Machine-learning estimates, not calculations

{"compound": "monoclinic HfO2", "system": "Ba on Hf's site next to interstitial Hf", "method": "surrogate HSE06", "binding energy (positive if they attract) (Fermi level at the host's own trapped hole's level) [eV]": -0.02}
{"compound": "monoclinic ZrO2", "space_group": "P21/c", "system": "C_Zr-Ga_Zr complex", "method": "surrogate HSE06", "binding energy (positive if they attract) (between neutral defects) [eV]": 0.97}
{"compound": "4H-SiC", "system": "yttrium atom occupying a carbon site next to an extra, interstitial oxygen atom", "method": "ML-predicted HSE06", "energy released by the reaction Y_C(+1) + O_i(0) → Y_C–O_i(+1) [eV]": 1.92}
{"compound": "β-Ga2O3", "system": "Y on Ga's site next to interstitial Ga", "method": "ML-estimated HSE06", "energy released by the reaction Y_Ga(0) + Ga_i(+3) → Y_Ga–Ga_i(+3) [eV]": 0.31}
{"compound": "theta-Al2O3", "space_group": "C2/m", "system": "complex of C on the Al site and Cd at an Al site", "method": "ML-HSE06", "association energy for C_Al(+1) + Cd_Al(0) → C_Al–Cd_Al(+1) [eV]": 0.93}